Estimated by a model fitted to DFT

Compound  Symmetry  System  Theory  Result
monoclinic HfO2  P21/c  Nb on Hf's site next to Se on O's site  ML-estimated DFT-HSE06  complex binding energy ((Nb_{Hf}–Se_{O})′ formed from Nb_{Hf}′ + Se_{O}^×, positive means attraction) 0.63 eV
wurtzite GaN  No. 186  Ge_{Ga}–Zr_{Ga} pair  ML-DFT-HSE06  complex binding energy ((Ge_{Ga}–Zr_{Ga})^•• formed from Ge_{Ga}^• + Zr_{Ga}^•, positive means attraction) -0.42 eV
θ-Al2O3  No. 12  Cu_{Al}–V_{Al} pair  ML-estimated DFT-HSE06  complex binding energy (neutral pair from neutral constituents, positive means attraction) 0.58 eV
wurtzite ZnO  No. 186  C_{O}–Se_{O} pair  ML-estimated DFT-HSE06  complex binding energy ((C_{O}–Se_{O})′ formed from C_{O}′ + Se_{O}^×, positive means attraction) 0.35 eV
beta-SiC  -  S_{Si}–Na_{i} pair  surrogate DFT-HSE06  complex binding energy ((S_{Si}–Na_{i})^• formed from S_{Si}^× + Na_{i}^•, positive means attraction) 0.66 eV
InGaZnO4  P2/m  Nb on In's site next to Y on Ga's site, an ordered alloy  ML-predicted DFT-HSE06  complex binding energy (neutral pair from neutral constituents, positive means attraction) 0.17 eV
m-ZrO2  -  Ti_{Zr}–Zn_{Zr} pair  ML-estimated DFT-HSE06  complex binding energy (neutral pair from neutral constituents, positive means attraction) 0.35 eV
periclase (MgO)  -  N_{O}–Zr_{Mg} pair  estimated DFT-HSE06  complex binding energy (Fermi energy at mid-gap, positive means attraction) 1.9 eV
diamond cubic Si  Fd-3m  interstitial C next to interstitial Fe  estimated DFT-HSE06  complex binding energy ((C_{i}–Fe_{i})^× formed from C_{i}^× + Fe_{i}^×, positive means attraction) 1.5 eV